Rough figures, taken from calculations and perturbed at random

* monoclinic HfO2 in P2_1/c, no. 14, pair made of a carbon substitutional on oxygen and interstitial fluorine: approximate HSE06 hybrid DFT (remark: C_O–F_i(+3) can rearrange into a lower defect; C_O–F_i(+1) can rearrange into a lower defect; C_O–F_i can rearrange into a lower defect) (3+/+) charge transition level below the CBM 3.25 eV
* wurtzite GaN, pair made of a cadmium substitutional on gallium and interstitial fluorine: approximate HSE06 hybrid DFT (remark: Cd_Ga–F_i can rearrange into a lower defect) (−/2−) charge transition level below the CBM 2.39 eV
* low quartz (SiO2), pair made of a hafnium substitutional on silicon and interstitial sodium: approximate HSE06 hybrid DFT (remark: the host may rearrange around Hf_Si–Na_i(-1)) (+/−) charge transition level below the CBM 1.24 eV
* CuAu-I ordered In0.5Ga0.5As, pair made of a sulfur substitutional on arsenic and an indium monovacancy, an ordered alloy: approximate HSE06 hybrid DFT (0/−) charge transition level below the CBM 0.35 eV
* ordered Hf0.5Zr0.5O2 in Pc, no. 7, pair made of a carbon substitutional on oxygen and a silicon substitutional on hafnium, an ordered alloy: approximate HSE06 hybrid DFT (remark: the host may rearrange around C_O–Si_Hf(+6); C_O–Si_Hf(+6) may not be converged) (6+/4+) charge transition level below the CBM 3.16 eV
* rocksalt MgO, nitrogen substitutional on oxygen: approximate HSE06 hybrid DFT donor ionization energy (+/0) 5.54 eV
* sapphire (Al2O3), pair made of a lanthanum substitutional on aluminum and a magnesium substitutional on aluminum: approximate HSE06 hybrid DFT (remark: the host may rearrange around La_Al–Mg_Al(+1)) donor ionization energy (+/0) 7.45 eV
* beta-Si3N4 in P6_3/m, no. 176, pair made of a titanium substitutional on silicon and interstitial hydrogen: approximate HSE06 hybrid DFT (remark: some electrons of Ti_Si–H_i(-3) may be the host's own) (2−/3−) charge transition level below the CBM 0.99 eV
* CaF2 in Fm-3m, no. 225, pair made of a sodium substitutional on calcium and an oxygen substitutional on fluorine: approximate HSE06 hybrid DFT (remark: the host may rearrange around Na_Ca–O_F(+1); the host may rearrange around Na_Ca–O_F(0)) donor ionization energy (+/0) 7.98 eV